Surrogate-model predictions

[ML-predicted r²SCAN+rVV10] tetragonal SnO₂(110) with a tetragonal Ni₂B(110) overlayer (remark: this method failed a lab check: work of separation): work of separation (WoS) = 2 J/m²
[ML-predicted r²SCAN+rVV10] hexagonal MoP(101̄0) with a tetragonal Gd₂BiO₂(101) overlayer: work of separation (WoS) = 1.3 J/m²
[ML-predicted r²SCAN+rVV10] rock salt-type NbC(001) with a Cu₃Au(111) overlayer (remark: this method has passed no lab check, and failed one on pairs that react): interfacial cleavage energy = 2.1 J/m²
[ML-predicted r²SCAN+rVV10] Ta-terminated TaN(101̄1) (tungsten carbide type) with an Al₃Sc(111) overlayer (remark: this method has passed no lab check, and failed one on pairs that react): interfacial cleavage energy = 3.3 J/m²
[ML-predicted r²SCAN+rVV10] Ti-terminated 211 MAX-type Ti₂SnC(0001) with a Ca(001) overlayer (remark: this method has passed no lab check, and failed one on pairs that react): interfacial cleavage energy = 2 J/m²
[ML-predicted r²SCAN+rVV10] cubic KZnF₃(100) with a tetragonal Ta₂Si(101) overlayer (remark: this method failed a lab check: work of separation): work of separation (WoS) = 1.4 J/m²
[ML-predicted r²SCAN+rVV10] orthorhombic Cu₃Al(021) with a tetragonal TiAl(110) overlayer: work of separation (WoS) = 3.1 J/m²
[ML-predicted r²SCAN+rVV10] tetragonal CuInS₂(110) with a cubic Sc₃InN(110) overlayer (remark: this method failed a lab check: work of separation): work of separation (WoS) = 2.1 J/m²
[ML-predicted r²SCAN+rVV10] orthorhombic Pd₃Te₂(010) with a cubic YP(100) overlayer: work of separation (WoS) = 1.7 J/m²
[ML-predicted r²SCAN+rVV10] cubic TaIr₃(111) with a trigonal PtSe₂(0001) overlayer: work of separation (WoS) = 1.9 J/m²
[ML-predicted r²SCAN+rVV10] Im-3m V(100) on P63/mmc Ti(0001): work of separation (WoS) = 4.3 J/m²
[ML-predicted r²SCAN+rVV10] cubic ScS(100) with a trigonal V₆C₅(0001) overlayer: work of separation (WoS) = 2 J/m²
[ML-predicted r²SCAN+rVV10] trigonal La₂O₂S(0001) with a cubic PtSn₂(111) overlayer (remark: this method failed a lab check: work of separation): work of separation (WoS) = 0.6 J/m²
[ML-predicted r²SCAN+rVV10] hexagonal Zr₅Al₃C(101̄0) with an orthorhombic PtGe₂(110) overlayer: work of separation (WoS) = 2.8 J/m²
[ML-predicted r²SCAN+rVV10] Pm-3m HfRu(100) on C2/c GdNbO4(110) (remark: this method failed a lab check: work of separation): work of separation (WoS) = 2.2 J/m²
[ML-predicted r²SCAN+rVV10] monoclinic PbTi₃O₇(001) with a monoclinic LuTaO₄(010) overlayer: work of separation (WoS) = 1 J/m²
[ML-predicted r²SCAN+rVV10] trigonal Te(101̄0) with an orthorhombic CrB(010) overlayer (remark: this method failed a lab check: work of separation): work of separation (WoS) = 2.8 J/m²
[ML-predicted r²SCAN+rVV10] hexagonal WN(101̄0) with a cubic Pt(110) overlayer: work of separation (WoS) = 2.5 J/m²
[ML-predicted r²SCAN+rVV10] orthorhombic VB(010) with a cubic NdHg(110) overlayer: work of separation (WoS) = 3.1 J/m²
[ML-predicted r²SCAN+rVV10] orthorhombic GeSe(100) with a trigonal Ti₂O(101̄0) overlayer (remark: this method failed a lab check: work of separation): work of separation (WoS) = 3 J/m²
[ML-predicted r²SCAN+rVV10] Fm-3m Au(100) on Pm-3m TmAu(111): work of separation (WoS) = 3.1 J/m²
[ML-predicted r²SCAN+rVV10] cubic NbN(100) with a cubic Th(100) overlayer: work of separation (WoS) = 2.6 J/m²
[ML-predicted r²SCAN+rVV10] cubic BaS(100) with a hexagonal MgB₂(0001) overlayer (remark: this method failed a lab check: work of separation): work of separation (WoS) = 0.8 J/m²
[ML-predicted r²SCAN+rVV10] hexagonal Zr₅Al₃C(101̄0) with an orthorhombic HfSi₂(021) overlayer: work of separation (WoS) = 3.2 J/m²